Estimated by a model fitted to DFT

When R-3c NdAlO3(01-12) on Pnna GeAsSe(001) is calculated with ML-predicted r2SCAN+rVV10, the work of separation is 0.58 J/m².
When AgAlSe2 (101)/cubic CuI (100) is calculated with ML-predicted r2SCAN+rVV10, the work of separation is 0.41 J/m².
We ran ML-predicted r2SCAN+rVV10 on Rb3AuO (100)/BaI2 (100) and found that its work of separation is 0.72 J/m².
When P63/mmc Ti(0001) on Pm-3m BaSnO3(110) is calculated with ML-predicted r2SCAN+rVV10 (remark: this method failed a lab check: work of separation), the work of separation is 4.08 J/m².